C8HBr4O2Na [P21/c] was studied in ML-r²SCAN+rVV10 shifted to the HSE06 gap, where its energy at which direct absorption first reaches 1 per micrometre equals 3.59 eV.